{"compound": "Ge₁₀Sb₁₄Se₇₆ glass (at.%)", "method": "an ML model of a learned potential", "mass density (ρ) [g/cm^3]": 4.5}
{"compound": "anti-ThCr2Si2-type Gd₂BiO₂ (103)/orthorhombic MgGeN₂ (100)", "method": "ML-r2SCAN+rVV10", "remark": "this method failed a lab check", "ideal work of separation [J/m^2]": 1.7}
{"compound": "a-ZrO₂ covered by Au₃Pt", "method": "ML-DFT-r2SCAN", "remark": "a learned potential made the glass; this method failed a lab check", "EWF [eV]": 5.0}
{"compound": "I6 Na2 Te1", "space_group": "No. 148", "method": "ML-r2SCAN+rVV10", "estimated electronic band gap [eV]": 2.2}